README: all listed values are machine-learned estimates of what the stated method would give and should not be cited as calculations or measurements. Some random noise has been added.

Here the binding energy (neutral defects, > 0 is attractive) for the P_Si-Ag_Si complex in zinc-blende SiGe (chemically ordered alloy) is given by ML-predicted hybrid DFT (HSE06) as 1.3 eV.
At the ML-predicted hybrid DFT (HSE06) level, the binding energy (positive if they attract) (between neutral defects) for Cr on Ge's site next to Sr on Ge's site in diamond-cubic Ge (Fd-3m) is 1.8 eV.
Property: pairing energy for neutral pair from neutral constituents (positive means attraction); system: Pt on Si's site next to Ta on Si's site in diamond cubic Si (Fd-3m); ML-predicted hybrid DFT (HSE06) value: about 2.15 eV.
The pairing energy for neutral defects (positive = bound) obtained with ML-predicted hybrid DFT (HSE06) for Nb on Ge's site next to Ta on Si's site in zinc-blende SiGe (F-43m, an ordered alloy) is about 2.4 eV.
Note that the ML-predicted hybrid DFT (HSE06) association energy for neutral pair from neutral constituents (energy released on pairing) for the complex formed by a substitutional vanadium impurity and a substitutional Mn impurity in Si is 2.8 eV.
Our ML-predicted hybrid DFT (HSE06) estimate of the binding energy (positive if they attract) (between neutral defects) for Nb substituting for Si paired with Se substituting for Si in zinc-blende Si0.5Ge0.5 (#216, an ordered alloy) is about 0.83 eV.
